Compound & Symmetry & Case & Theory & Result \\
\hline
Ni4AuIn3 & P4/mmm & - & ML-r2SCAN meta-GGA & density of states at the Fermi energy 0.528 per eV per atom \\
Sr2(PO4)(OH) & P-1 & 300 K & ML-r2SCAN meta-GGA & ω at 90% κph accumulation 147 cm^-1 \\
V7SiPd14Pt4Rh7 & Fmm2 & - & ML-r2SCAN meta-GGA & VLT (10 nm film) 11.7 % \\
Sc2Al2Ga6Cu2Ni11 & P4/mmm & - & ML-r2SCAN meta-GGA & maximum sphere-projected spin moment 0.35 Bohr magnetons \\
Cr2FeRu9 & P4/mmm & - & ML-r2SCAN meta-GGA & product of resistivity and mean free path 7.8 ×10⁻¹⁶ Ω m² \\
Sc3Ru2Ag & P4/mmm & - & ML-r2SCAN meta-GGA & root-mean-square Fermi velocity 5.65 ×10⁵ m/s \\
MgMnSe2O6 & R3 & - & ML-HSE06, on the structure from r2SCAN+U, of the electrons alone, at long wavelengths & birefringence Δn 0.081 \\
magnesium metaborate & P21 & - & ML-r2SCAN meta-GGA & C44 107.5 GPa \\